# Neural-network predictions for known or invented materials (not first-principles results)

Cd3Ti on amorphous Al2O3 by ML-DFT-r2SCAN (remark: a learned potential made the glass) → rigid work of separation 0.98 J/m²
V(110) on Pt-ended PtCoO2(0001) (delafossite structure) by ML-r2SCAN+rVV10 (remark: this method failed a lab check) → work of separation 6.59 J/m²
SrCN₂(112̄0) with a NbIr₃(110) overlayer by ML-r2SCAN+rVV10 with HSE06 band edges (remark: this method failed a lab check) → n-type Schottky barrier 1.63 eV
Ni₅Ga₃–AlN(0001) interface by ML-DFT-r2SCAN → γ_int 2.14 J/m²
Pmmn TaNi3(001) on P63mc GaN(10-10) by ML-r2SCAN+rVV10 with HSE06 band edges (remark: this method failed a lab check) → n-type Schottky barrier 1.19 eV
lithium manganese(II) phosphate (Imma, #74), interchange of one Mn atom and one P atom, charge: 0 by ML-DFT-r2SCAN → E_f (close antisite pair) 3.07 eV
Nb in the Au matrix (T = 750 K) by ML-DFT-r2SCAN → grain boundary segregation free energy -0.19 eV
CaMg₈SrTe₁₀ (Pna2₁, #33) by ML-r2SCAN+rVV10 → predicted energy gap 2.71 eV
cubic PbTiO₃(100)/TeO₂(110) interface by ML-r2SCAN+rVV10 with HSE06 band edges → valence band discontinuity ΔE_v (positive if higher in the film) 0.42 eV
AuSn on AlGaN2(0001) by ML-r2SCAN with HSE06 band edges (remark: this method failed a lab check) → n-type Schottky barrier 1.68 eV
CsCuO₂Rb₄Se (P4/mmm, #123) by ML-DFT-HSE06 → predicted energy gap 2.16 eV
Cd₂Mg₂Se₅Zn (I4̄m2, #119), (1 1 6) slab by ML-r2SCAN+rVV10 → specific surface energy 0.58 J/m²
As₁₅CsNa₃O₅₂P₅ (P1̄, #2) by ML-DFT-r2SCAN → hole eff. mass 15.8 m_0
Cl₁₂HI₂K (I4/mcm, #140), interchange of one Cl atom and one I atom, charge: 0 by ML-DFT-r2SCAN → E_f (close antisite pair) 0.68 eV
amorphous Ta–Ba–O–N (29.7 at.% Ta, 6.1 at.% Ba, 32.1 at.% O and 32.1 at.% N) by ML-DFT-r2SCAN (remark: a learned potential made the glass) → static dielectric constant ε_0 22.6
AgMn4Se8 (F-43m) by ML-DFT-r2SCAN → intraband plasma frequency 2.21 eV
MnNbS4 (P2/m) by ML-r2SCAN+rVV10 → shear modulus μ 22.6 GPa
Cmcm SnSe(010) on P4/nmm BaHfN2(001) by ML-r2SCAN+rVV10 (remark: this method failed a lab check) → work of separation 0.67 J/m²
Ba3Cr7SnPd7O33 (P-1) by ML-DFT-r2SCAN → m_e* 13.6 m_0
As₂Co₃O₁₂P (I4₁md, #109) by ML-r2SCAN+U → m_e* 1.65 m_0
C₃H₈N₁₀O₄ (P1̄, #2) by ML-DFT-r2SCAN → bulk modulus 16.5 GPa
Mg₄Mn₆N₅Pd₅ (R3̄m, #166), (101̄1) slab by ML-DFT-r2SCAN → specific surface energy 1.47 J/m²
a-Sc₀.₇Ta₀.₃O₁.₈ in contact with ML MoS₂ by ML-r2SCAN with hybrid band edges (remark: a learned potential made the glass; this method failed a lab check) → conduction band offset (insulator relative to the semiconductor) 2.13 eV
AlCu₂MgSe₄ (I4̄2m, #121) by ML-DFT-r2SCAN (remark: without LO-TO splitting) → highest phonon wavenumber at q = 0 (without LO–TO splitting) 357 cm⁻¹
Cu₁₀NiO₈Ru (P2₁/m, #11), (1 0 1̄) slab by ML-DFT-r2SCAN → specific surface energy 0.76 J/m²
RhCu9Ge8 (P2/c), neutral Cu vacancy, Cu-rich by ML-DFT-r2SCAN → E_form 0.34 eV
NH4Sc(NH3)F4 (C2), (001) surface by ML-DFT-r2SCAN → VBM depth below vacuum 7.53 eV
Al₂MnSb₂Te (P3m1, #156) by ML-r2SCAN+rVV10 → predicted energy gap 1.09 eV
Hg₃KRbS₄ (P1, #1) by ML-r2SCAN+rVV10 (remark: without LO-TO splitting) → highest phonon wavenumber at q = 0 (without LO–TO splitting) 356 cm⁻¹
amorphous Si77Sr13Fe10 oxynitride with 14% N by ML-r2SCAN with HSE06's shift (remark: a learned potential made the glass; this method failed a lab check) → predicted Tauc gap 4.85 eV
CsMo₃Te₃ (P6₃/m, #176) by ML-r2SCAN+rVV10 → heat of formation -0.61 eV/atom
Al₂CuGeO₆ (P1, #1) by ML-DFT-r2SCAN → hole eff. mass 8.0 m_0